Output of a DFT surrogate for possibly hypothetical materials (not simulated directly):

formula & symmetry & method & reflectivity at 650 nm [%] \\
\hline
Co3Ga5 & P-1 & ML-r2SCAN meta-GGA & 49.9 \\
Cu4AuSn & P-31m & ML-r2SCAN meta-GGA & 74.0 \\
Sr8Mg12IrPd3 & Pm & ML-r2SCAN meta-GGA & 71.3 \\
YRu2 & C2/m & ML-r2SCAN meta-GGA & 63.4 \\
Sr8MgPt2 & P4/nbm & ML-r2SCAN meta-GGA & 67.2 \\
La2CuGa3Al4 & P-4m2 & ML-r2SCAN meta-GGA & 60.0 \\
Ti2Al10RuRh & P2 & ML-r2SCAN meta-GGA & 53.4 \\
Sc2In5Ga5Ir12 & P2/m & ML-r2SCAN meta-GGA & 54.1 \\
ScTi & Pmmn & ML-r2SCAN meta-GGA & 54.9 \\
Sc2PtAl3 & R-3m & ML-r2SCAN meta-GGA & 59.5 \\
Rh4PtGa5 & P4/mmm & ML-r2SCAN meta-GGA & 49.6 \\
LaSc10W3Se4O5 & R3m & ML-r2SCAN meta-GGA & 43.6 \\
LaPd3 & R-3m & ML-r2SCAN meta-GGA & 55.0 \\
Nb3IrGa2 & P4/mmm & ML-r2SCAN meta-GGA & 57.7 \\
Re4FeSi & R-3m & ML-r2SCAN meta-GGA & 58.2 \\
Sr4PtZn3 & Pmm2 & ML-r2SCAN meta-GGA & 63.6 \\
LiLaCu & Imma & ML-r2SCAN meta-GGA & 66.9 \\
ZnNi2IrPt & Cmcm & ML-r2SCAN meta-GGA & 67.8 \\
Ti6Nb15Ni4W6 & P-1 & ML-r2SCAN meta-GGA & 62.9 \\
Y5Ir4La & P4/mmm & ML-r2SCAN meta-GGA & 61.7 \\
Y2Ni3CuSi4 & P-4m2 & ML-r2SCAN meta-GGA & 47.8 \\
Eu2W2O7 & Cmcm & ML-r2SCAN meta-GGA & 15.4 \\
Y6CPb2 & Fm-3m & ML-r2SCAN meta-GGA & 42.5 \\
PtNiIn & Pmma & ML-r2SCAN meta-GGA & 61.1 \\